# Output of a DFT surrogate (not calculations)

ML-r²SCAN+rVV10 gives a (010)-oriented monoclinic LiCuAlBS4 surface (No. 7) a surface energy of 0.57 J/m2.

ML-r²SCAN+rVV10 predicts that a (010)-oriented triclinic C15H16N2O4 surface (No. 2) has a surface energy of 0.13 J/m2.

ML-r2SCAN meta-GGA gives a (110)-oriented orthorhombic Sc4In2Ga6FeCu3 surface (No. 62) a surface energy of 1.33 J/m2.

ML-r²SCAN+rVV10 gives a (01-12)-oriented surface of trigonal aluminum tin nitride (AlSnN) (No. 156) a surface energy of 0.98 J/m2.

ML-r²SCAN+rVV10 gives a (331)-oriented surface of cubic cesium selenide (Cs2Se) (No. 225) a surface energy of 0.24 J/m2.

ML-r²SCAN+rVV10 predicts that the (11-20) surface of CsRbPtH2 (R3m) has a surface energy of 0.30 J/m2.

ML-r2SCAN meta-GGA gives a (001)-oriented orthorhombic Mn-Co-Au compound Mn3CoAu2 surface (No. 62) a surface energy of 1.27 J/m2.

ML-r2SCAN meta-GGA gives a (101)-oriented surface of tetragonal calcium gallium silicide (Ca5Ga2Si) (No. 140) a surface energy of 0.74 J/m2.